Estimated by a model fitted to DFT

Task: estimate the ML-estimated r2SCAN meta-GGA result for interstitial Se (Se(i)) diffusion in GaN (charge state +2).
Answer: migration barrier 1.17 eV

Q: What does ML-r2SCAN meta-GGA give for Co migration by the interstitial mechanism in SiC (space group P63mc) (4H, charge +1)?
A: The migration barrier is 2.21 eV.

Task: estimate the surrogate HSE06 hybrid DFT result for a defect pair of Al-site P and Al-site Ba in corundum (Al2O3).
Answer: binding energy of the complex for Ba(Al)^1- + P(Al)^4- ⇌ (Ba(Al)–P(Al))^5- (energy cost of separating the pair) -0.45 eV

Q: What does ML-estimated HSE06 hybrid DFT give for a defect pair of a Fe interstitial defect and In at a substitutional site in cubic C (space group Fd-3m, No. 227) (remark: shallow levels aren't counted)?
A: The acceptor ionization energy (0/1-) is 4.73 eV.